Machine-learning estimates, not calculations

According to surrogate r²SCAN+rVV10, YNi2 (110) [Fd-3m] covered by Mo5Ge3 (110) [I4/mcm] has a work of separation of 3.92 J/m^2.
According to surrogate r²SCAN+rVV10, YB2 (11-20) [P6/mmm] covered by Zr3Te (110) [I-4] has a work of separation of 3.37 J/m^2.
At the surrogate r²SCAN+rVV10 level, I-42d ZnSnP2(100) on F-43m AlP(110) shows a work of separation of 1.1 J/m^2.
According to surrogate r²SCAN+rVV10, InSe (0001) [R3m] covered by RbLaSe2 (0001) [R-3m] has a work of separation of 0.15 J/m^2.